Be3AsN (space group Pm-3m) / ML-r2SCAN+rVV10 / bulk modulus of elasticity 143 GPa
Co3Ni3O2F10 (space group P-1) / ML-r2SCAN+U+rVV10 / bulk modulus of elasticity 121 GPa
TcPt2Se4 (space group C2/m) / ML-r2SCAN / bulk modulus of elasticity 92 GPa
ScMn6Sn4 (space group R-3m) / ML-r2SCAN / bulk modulus of elasticity 61 GPa
Mg3Ni2AuGa3 (space group P-62m) / ML-r2SCAN / bulk modulus of elasticity 94 GPa
Ba2SmHo3O8 (space group P21/c) / ML-r2SCAN / bulk modulus of elasticity 118 GPa
Ti6In2N (space group I4/mmm) / ML-r2SCAN / bulk modulus of elasticity 129 GPa
V2Bi3C5F15 (space group P4/nmm) / ML-r2SCAN+rVV10 / bulk modulus of elasticity 34 GPa
Sc4GeGa3 (space group R-3m) / ML-r2SCAN / bulk modulus of elasticity 84 GPa
Co6OsBi2 (space group P-62m) / ML-r2SCAN / bulk modulus of elasticity 93 GPa
YLuV2O8 (space group I-4m2) / ML-r2SCAN / bulk modulus of elasticity 141 GPa
Fe6Ag4TePd8Rh (space group F-43m) / ML-r2SCAN / bulk modulus of elasticity 151 GPa
Al15In2Co8PdRh4 (space group P4/mmm) / ML-r2SCAN / bulk modulus of elasticity 157 GPa
AlSiGe3 (space group Pnma) / ML-r2SCAN / bulk modulus of elasticity 74 GPa
SrOPdAl2 (space group P4/nmm) / ML-r2SCAN / bulk modulus of elasticity 93 GPa
MnAsO4·H2O (space group C2/c) / ML-r2SCAN+U / bulk modulus of elasticity 52 GPa
URuNb4 (space group Pm) / ML-r2SCAN+U / bulk modulus of elasticity 172 GPa
Y2Zr2UMnC7 (space group Pmmn) / ML-r2SCAN / bulk modulus of elasticity 167 GPa
Sc2GaBa4 (space group Imm2) / ML-r2SCAN / bulk modulus of elasticity 15 GPa
Ag3In2Se2 (space group R-3m) / ML-r2SCAN / bulk modulus of elasticity 49 GPa
EuZrS3 (space group Pnma) / ML-r2SCAN / bulk modulus of elasticity 71 GPa
Sc4CrCuO8 (space group Pccn) / ML-r2SCAN / bulk modulus of elasticity 175 GPa
W2NiGeGa (space group C2/m) / ML-r2SCAN / bulk modulus of elasticity 216 GPa
Zr5Ag3Pt (space group P63/mcm) / ML-r2SCAN / bulk modulus of elasticity 120 GPa
KLi2AsO4 (space group Pmn21) / ML-r2SCAN / bulk modulus of elasticity 54 GPa
Ag2PtSn (space group Cmc21) / ML-r2SCAN / bulk modulus of elasticity 117 GPa
Ca5ZrSn8Pd6 (space group P2/m) / ML-r2SCAN / bulk modulus of elasticity 74 GPa
Ga7Se10 (space group R32) / ML-r2SCAN / bulk modulus of elasticity 30 GPa
Ca2Rh (space group Fm-3m) / ML-r2SCAN / bulk modulus of elasticity 42 GPa
Zr10H10N4 (space group Fmmm) / ML-r2SCAN+rVV10 / bulk modulus of elasticity 159 GPa
NaMo2O4 (space group C2/c) / ML-r2SCAN+U / bulk modulus of elasticity 89 GPa
Sr4Mg2MnSn2F18 (space group P3) / ML-r2SCAN+U / bulk modulus of elasticity 56 GPa